Output of a DFT surrogate for possibly hypothetical materials (not first-principles results)

When the Sr0.5Pb0.5SnO3/LaAlO3 heterojunction, coherently strained to (001)-oriented SrTiO3 is calculated with an ML model of a dielectric-dependent hybrid + spin-orbit coupling (remark: this method failed a lab check), the hole barrier from the first layer into the second is 0.6 eV.
We ran ML-r2SCAN+rVV10 with HSE06 band edges on R-3m NaYS2 (0001) covered by Pm-3m CoGa (110) (remark: this method failed a lab check) and found that its electron barrier is 2.7 eV.
When the AlAsSb (Sb content 37.5%)/In0.1875Al0.8125As0.5625Sb0.4375 heterojunction, coherently strained to (001)-oriented InP is calculated with ML-HSE06 + spin-orbit coupling (remark: this method failed a lab check), the electron barrier from the first layer into the second is 0.2 eV.
When F_O in FrLiCdO2 (#12) is calculated with ML-DD-RSH-CAM (remark: further charges may be stable), the transition level above valence band (+1/0) is 3.7 eV.